# Properties predicted by machine learning for real and hypothetical materials

| Compound | Method | Remark | Electron barrier from the first layer into the second [eV] |
|---|---|---|---|
| β-In0.25Ga1.75O3/β-Al1.25In0.5Ga0.25O3 heterostructure, pseudomorphic on β-Al1.25Ga0.75O3(010) | an ML model of a dielectric-dependent hybrid with spin–orbit coupling | this method failed a lab check | 0.63 |